ML-r²SCAN+U predicts that MnRh2TiO6 (space group R3, No. 146) has an effective mass of holes of 5 m₀.
ML-r2SCAN gives Ag2Ga2GeO6 (space group C2/m, No. 12) an effective mass of holes of 1.4 m₀.
ML-r²SCAN+rVV10 gives Cs2MnTiS4 (space group Fddd, No. 70) an effective mass of holes of 6 m₀.
ML-r2SCAN predicts that U4(BO3)4(O2) (space group P-1, No. 2) has an effective mass of holes of 19 m₀.
ML-r2SCAN gives BiF3 (bismuth trifluoride) (space group P1, No. 1) an effective mass of holes of 5 m₀.
ML-r2SCAN gives ordered GeSe0.25S0.75 (space group P-1, No. 2) an effective mass of holes of 0.7 m₀.
ML-r²SCAN+rVV10 predicts that YTe2Br4 (space group P-1, No. 2) has an effective mass of holes of 2.5 m₀.
ML-r²SCAN+U gives Li2Sc4Zn4WO14 (space group Pnma, No. 62) an effective mass of holes of 2.7 m₀.
ML-r²SCAN+U predicts that Sr3Ni2Mo2O11 (space group P63/m, No. 176) has an effective mass of holes of 5 m₀.
ML-r²SCAN+U predicts that Mg3Ni3PtO8 (space group R-3m) has an effective mass of holes of 2.6 m₀.
ML-r²SCAN+rVV10 predicts that Rb2ZrI2Cl4 (space group C2/m) has an effective mass of holes of 1.6 m₀.
ML-r²SCAN+U predicts that CsWOBr4 (space group C2, No. 5) has an effective mass of holes of 4 m₀.
ML-r2SCAN gives Ag2Zn(CO3)2 (space group C2/m, No. 12) an effective mass of holes of 2.1 m₀.
ML-r²SCAN+rVV10 predicts that BaZnSe2 (space group Pmn21, No. 31) has an effective mass of holes of 0.8 m₀.
ML-r2SCAN gives Gd3GaO6 (space group P-1, No. 2) an effective mass of holes of 4 m₀.
ML-r²SCAN+rVV10 gives C10H19Br2Pd3 (space group P21) an effective mass of holes of 10 m₀.